These calculated values have been blurred a little, so none is exact

| Crystal | Symmetry | Case | Functional | Remark | Result |
|---|---|---|---|---|---|
| HfO$_{2}$ | No. 29 | (Y$_{\mathrm{Hf}}$ + Y$_{\mathrm{Hf}}$) complex | approximate HSE06 | the host may rearrange around Y_Hf–Y_Hf(+2); the host may rearrange around Y_Hf–Y_Hf(+1) | charge-state transition level (+2/+1) under the CBM 5.91 eV |
| cubic Sc2O3 | Ia-3 | Si on Sc's site next to Zr on Sc's site | approximate HSE06 | - | pairing energy for (Si$_{\mathrm{Sc}}$–Zr$_{\mathrm{Sc}}$)$^{-1}$ from Si$_{\mathrm{Sc}}^{-1}$ + Zr$_{\mathrm{Sc}}^{0}$ (positive = bound) 0.5 eV |
| alpha-Al2O3 | R-3c | C on O's site next to Y on Al's site | approximate HSE06 | C_O–Y_Al(+4) may not be converged; the host may rearrange around C_O–Y_Al(+4); C_O(+4) may not be converged | pairing energy for (C$_{\mathrm{O}}$–Y$_{\mathrm{Al}}$)$^{+4}$ from C$_{\mathrm{O}}^{+4}$ + Y$_{\mathrm{Al}}^{0}$ (positive = bound) 1.25 eV |
| α-quartz SiO$_{2}$ | - | (As$_{\mathrm{Si}}$ + C$_{\mathrm{O}}$) complex | approximate HSE06 | As_Si–C_O can rearrange into a lower defect; the host may rearrange around As_Si–C_O(+2) | pairing energy for (As$_{\mathrm{Si}}$–C$_{\mathrm{O}}$)$^{+2}$ from As$_{\mathrm{Si}}^{+1}$ + C$_{\mathrm{O}}^{+1}$ (positive = bound) 1.18 eV |
| hexagonal BN | - | (O$_{\mathrm{N}}$ + H$_{\mathrm{i}}$) complex | approximate HSE06 | O_N–H_i(+2) is lower with its parts further apart | pairing energy for Fermi level at the valence band maximum (positive = bound) -3.13 eV |
| ZnS | F-43m | Pd migration by the interstitial mechanism, zinc-blende, charge 0 | approximate r²SCAN | - | migration barrier in all three dimensions 0.49 eV |
| beta-Ga$_{2}$O$_{3}$ | - | (Ca$_{\mathrm{Ga}}$ + Ti$_{\mathrm{Ga}}$) complex | approximate HSE06 | - | pairing energy for neutral defects (positive = bound) 3.44 eV |
| diamond cubic Si | Fd-3m | Ge on Si's site next to a vacancy of Si | approximate HSE06 | - | pairing energy for (Ge$_{\mathrm{Si}}$–V$_{\mathrm{Si}}$)$^{+1}$ from Ge$_{\mathrm{Si}}^{0}$ + V$_{\mathrm{Si}}^{+1}$ (positive = bound) 0.28 eV |
| 4H-SiC | P63mc | O on C's site next to a vacancy of Si | approximate HSE06 | - | acceptor ionization energy (0/-1) 1.69 eV |
| bixbyite Y$_{2}$O$_{3}$ | - | C diffusing interstitially, 4+ charge state | approximate r²SCAN | - | migration barrier in all three dimensions 1.68 eV |
| rhombohedral perovskite LaAlO$_{3}$ | - | (Mg$_{\mathrm{Al}}$ + V$_{\mathrm{O}}$) complex | approximate HSE06 | - | pairing energy for (Mg$_{\mathrm{Al}}$–V$_{\mathrm{O}}$)$^{+2}$ from Mg$_{\mathrm{Al}}^{0}$ + V$_{\mathrm{O}}^{+2}$ (positive = bound) 0.41 eV |
| wurtzite GaN | - | (Li$_{\mathrm{Ga}}$ + H$_{\mathrm{i}}$) complex | approximate HSE06 | - | pairing energy for Fermi level at the conduction band minimum (positive = bound) 1.99 eV |